A fitted model's guesses

a tetragonal Ba2HfS4(001)/rhombohedral RbHoSe2(0001) heterostructure was studied in ML-r2SCAN+rVV10 with HSE06 band edges (remark: 4f levels left out), where its valence band offset ΔEv (positive if lower in RbHoSe2) equals -2.07 eV. an antifluorite Na2O(111)/hexagonal TlInS2(0001) heterostructure was studied in ML-r2SCAN+rVV10 with HSE06 band edges, where its valence band offset ΔEv (positive if lower in TlInS2) equals -0.81 eV. a tetragonal Sr4As2O(001)/β-FeSi2(010) heterostructure was studied in ML-r2SCAN+rVV10 with HSE06 band edges, where its valence band offset ΔEv (positive if lower in FeSi2) equals -0.56 eV. a rhombohedral MgAl2Se4(0001)/orthorhombic Ag2BaSnSe4(100) heterostructure was studied in ML-r2SCAN+rVV10 with HSE06 band edges, where its valence band offset ΔEv (positive if lower in Ag2BaSnSe4) equals -0.49 eV. a tetragonal Ba2SnO4(001)/cubic Si(110) heterostructure was studied in ML-r2SCAN+rVV10 with HSE06 band edges, where its valence band offset ΔEv (positive if lower in Si) equals -2.55 eV. a fluorite CaF2(110)/monoclinic YNbO4(010) heterostructure was studied in ML-r2SCAN+rVV10 with HSE06 band edges, where its valence band offset ΔEv (positive if lower in YNbO4) equals -1.85 eV. Within ML-r2SCAN+rVV10 with HSE06 band edges, a cubic Li2S(111)/tetragonal BaO2(001) heterostructure is found to have a valence band offset ΔEv (positive if lower in BaO2) of 0.64 eV. Within ML-r2SCAN+rVV10 with HSE06 band edges, a cubic InP(100)/tetragonal SnO2(100) heterostructure, coincidence cell 2 is found to have a valence band offset ΔEv (positive if lower in SnO2) of 2.70 eV. C2/c BiVO4(010) on R-3m KDyS2(10-14) was studied in ML-r2SCAN+rVV10 with HSE06 band edges (remark: 4f levels left out), where its valence band offset ΔEv (positive if lower in KDyS2) equals -1.64 eV. Within ML-r2SCAN+rVV10 with HSE06 band edges, an antifluorite Be2C(111)/InSe(0001) [P-6m2] heterostructure is found to have a valence band offset ΔEv (positive if lower in InSe) of 1.18 eV. a rock-salt LiH(100)/rhombohedral AlF3(0001) heterostructure was studied in ML-r2SCAN+rVV10 with HSE06 band edges, where its valence band offset ΔEv (positive if lower in AlF3) equals 6.69 eV. Within ML-r2SCAN+rVV10 with HSE06 band edges, a cubic AlAs(110)/orthorhombic YCuS2(100) heterostructure is found to have a valence band offset ΔEv (positive if lower in YCuS2) of 0.77 eV. a rhombohedral CuGaO2(01-12)/monoclinic Al2O3(100) heterostructure was studied in ML-r2SCAN+rVV10 with HSE06 band edges, where its valence band offset ΔEv (positive if lower in Al2O3) equals 2.42 eV. Within ML-r2SCAN+rVV10 with HSE06 band edges, a trigonal CuScS2(11-20)/cubic TiPtSn(100) heterostructure is found to have a valence band offset ΔEv (positive if lower in TiPtSn) of -0.64 eV. a hexagonal InN(11-20)/trigonal BaZnO2(01-12) heterostructure was studied in ML-r2SCAN+rVV10 with HSE06 band edges, where its valence band offset ΔEv (positive if lower in BaZnO2) equals 0.75 eV. a tetragonal SrO2(001)/rhombohedral ZnSnF6(11-20) heterostructure was studied in ML-r2SCAN+rVV10 with HSE06 band edges, where its valence band offset ΔEv (positive if lower in ZnSnF6) equals 5.17 eV. Within ML-r2SCAN+rVV10 with HSE06 band edges, I222 Ag2BaSnSe4(100) on P63/mmc Na3P(0001) is found to have a valence band offset ΔEv (positive if lower in Na3P) of -0.02 eV. Within ML-r2SCAN+rVV10 with HSE06 band edges, a zinc-blende ZnTe(110)/rhombohedral BaTiF6(01-12) heterostructure is found to have a valence band offset ΔEv (positive if lower in BaTiF6) of 5.45 eV. Within ML-r2SCAN+rVV10 with HSE06 band edges, a cubic CdTe(110)/cubic Si(111) heterostructure is found to have a valence band offset ΔEv (positive if lower in Si) of -0.67 eV. a hexagonal InS(0001)/orthorhombic AlGaN2(010) [wurtzite (10-10)] heterostructure was studied in ML-r2SCAN+rVV10 with HSE06 band edges, where its valence band offset ΔEv (positive if lower in AlGaN2) equals 0.40 eV. Within ML-r2SCAN+rVV10 with HSE06 band edges, Pmn21 Ag3PSe4(010) on P63/m Ba4Ta2O9(10-10) is found to have a valence band offset ΔEv (positive if lower in Ba4Ta2O9) of 0.70 eV. Within ML-r2SCAN+rVV10 with HSE06 band edges, an orthorhombic perovskite NaMgF3(010)/cubic BeSe(111)A heterostructure, coincidence cell 2 is found to have a valence band offset ΔEv (positive if lower in BeSe) of -5.48 eV. Within ML-r2SCAN+rVV10 with HSE06 band edges, a tetragonal InGaAs2(001) [zincblende (100)]/orthorhombic Sr2Ta2O7(010) heterostructure, coincidence cell 2 is found to have a valence band offset ΔEv (positive if lower in Sr2Ta2O7) of 3.83 eV. Within ML-r2SCAN+rVV10 with HSE06 band edges, a cubic NaCl(100)/hexagonal MoTe2(0001) heterostructure, coincidence cell 2 is found to have a valence band offset ΔEv (positive if lower in MoTe2) of -2.54 eV. a cubic GaN(110)/cubic GaP(110) heterostructure was studied in ML-r2SCAN+rVV10 with HSE06 band edges, where its valence band offset ΔEv (positive if lower in GaP) equals -1.39 eV. a PbFCl-type BaHCl(001)/trigonal B2O3(01-11) heterostructure was studied in ML-r2SCAN+rVV10 with HSE06 band edges, where its valence band offset ΔEv (positive if lower in B2O3) equals 3.28 eV. a cubic Si(110)/tetragonal InGaAs2(100) [zincblende (110)] heterostructure, coincidence cell 4 was studied in ML-r2SCAN+rVV10 with HSE06 band edges, where its valence band offset ΔEv (positive if lower in InGaAs2) equals -0.07 eV. a cubic NaF(100)/orthorhombic Bi2SiO5(100) heterostructure was studied in ML-r2SCAN+rVV10 with HSE06 band edges, where its valence band offset ΔEv (positive if lower in Bi2SiO5) equals -2.26 eV. Within ML-r2SCAN+rVV10 with HSE06 band edges, C2/m Sc2Si2O7(010) on R-3m RbLaO2(0001) is found to have a valence band offset ΔEv (positive if lower in RbLaO2) of -2.01 eV. Within ML-r2SCAN+rVV10 with HSE06 band edges, a trigonal SiO2(10-10)/rhombohedral B(11-20) heterostructure is found to have a valence band offset ΔEv (positive if lower in B) of -5.14 eV. a tetragonal AgAuF4(100)/trigonal SiO2(10-10) heterostructure was studied in ML-r2SCAN+rVV10 with HSE06 band edges, where its valence band offset ΔEv (positive if lower in SiO2) equals 1.96 eV. an orthorhombic AlO2H(100)/tetragonal BiOF(001) heterostructure was studied in ML-r2SCAN+rVV10 with HSE06 band edges, where its valence band offset ΔEv (positive if lower in BiOF) equals 0.16 eV.